{"formula": "Hf₃Si₂/AlGaN₂(0001) metal-semiconductor junction", "xc": "ML-r²SCAN", "interfacial energy [J/m2]": 0.11}
{"formula": "V2AlC on CdS(10-10)", "xc": "ML-r²SCAN", "interfacial energy [J/m2]": 0.15}
{"formula": "Zr₂Cu/AlGaN₂(0001̄) metal-semiconductor junction", "xc": "ML-r²SCAN", "interfacial energy [J/m2]": -1.01}
{"formula": "Hf2Ga3 on Si(111)", "xc": "ML-r²SCAN", "interfacial energy [J/m2]": 0.78}
{"formula": "Ti3Rh5 on H-terminated diamond(111)", "xc": "ML-r²SCAN", "interfacial energy [J/m2]": 1.16}
{"formula": "ScAg/InGaP₂(001) metal-semiconductor junction", "xc": "ML-r²SCAN", "interfacial energy [J/m2]": -1.29}
{"formula": "ZrGe₂/AlGaN₂(101̄0) metal-semiconductor junction", "xc": "ML-r²SCAN", "interfacial energy [J/m2]": 0.94}
{"formula": "Mo₈P₅/Si(110) metal-semiconductor junction", "xc": "ML-r²SCAN", "interfacial energy [J/m2]": 1.13}
{"formula": "HfPt₃/AlSb(001) metal-semiconductor junction", "xc": "ML-r²SCAN", "interfacial energy [J/m2]": 0.49}
{"formula": "ScRh on Si(110), with segregated Ti", "xc": "ML-r²SCAN", "interfacial energy [J/m2]": 0.12}
{"formula": "Gd/AlGaN₂(101̄0) metal-semiconductor junction", "xc": "ML-r²SCAN", "interfacial energy [J/m2]": -2.09}
{"formula": "YB₂/α-Ga₂O₃(0001) metal-semiconductor junction", "xc": "ML-r²SCAN", "interfacial energy [J/m2]": -3.75}
{"formula": "TiNi/ZnTe(001) metal-semiconductor junction", "xc": "ML-r²SCAN", "interfacial energy [J/m2]": 0.58}
{"formula": "Sc₃RuC₄/Cd₂SeTe(001) metal-semiconductor junction", "xc": "ML-r²SCAN", "interfacial energy [J/m2]": -0.77}
{"formula": "VIr₃/InGaP₂(001) metal-semiconductor junction", "xc": "ML-r²SCAN", "interfacial energy [J/m2]": 0.78}
{"formula": "W on β-Ga2O3(-201)", "xc": "ML-r²SCAN", "interfacial energy [J/m2]": 0.76}